Surrogate-model predictions for possibly hypothetical materials (not first-principles results)

When glassy 40In2O3·13.8Ga2O3·23.1ZrO2·23.1GeO2 is calculated with ML-r2SCAN+rVV10 (remark: a learned potential made the glass), the energy of formation ΔE_f is -2.11 eV atom⁻¹.

We ran ML-r2SCAN+rVV10 on Sr3PbSe4 (Pm-3m, cubic) and found that its shear modulus of elasticity is 29.6 GPa.

When ScSbN (Pmma, orthorhombic) is calculated with ML-r2SCAN, the enthalpy of formation is -1.24 eV atom⁻¹.

When SrCo2V2O8 (strontium cobalt vanadate) (I4_1/acd, tetragonal) is calculated with ML-r2SCAN+U, the predicted E_g is 2.86 eV.

When a Fe3Si/GaN(0001) Schottky junction is calculated with ML-r2SCAN with HSE06 band edges (remark: this method failed a lab check), the n-SBH is 1.06 eV.

When NaNbO3/CaGeO3 on KTa0.75Sb0.25O3(001) is calculated with an ML model of a dielectric-dependent hybrid+SOC (remark: this method failed a lab check), the conduction-band edge of CaGeO3 above that of NaNbO3 is 0.13 eV.

We ran ML-r2SCAN+D4 on the (0001) facet of GeS2 (germanium disulfide) (P-3m1, trigonal) and found that its ionization potential is 6.71 eV.

When Tl3Ca2NpSe6 (C2/m, monoclinic) is calculated with ML-HSE06, the predicted E_g is 0.45 eV.